* orthorhombic Hf₃Sc₆Al₂As₂O₂₃ (Cmc2₁), (110) face, from the bulk band edges: ML-hybrid DFT (HSE06) valence band maximum below the vacuum level 7.69 eV
* K(110)/YAlO₃(010): ML-r²SCAN+rVV10 with HSE06 band edges barrier height Φ_Bn 3.01 eV
* a-HfO₂ with an IrCa overlayer: ML-DFT (r2SCAN) (remark: a learned potential made the glass) rigid work of separation 2.74 J/m²
* antifluorite dicalcium germanide: ML-DFT (r2SCAN) formation energy -0.72 eV atom⁻¹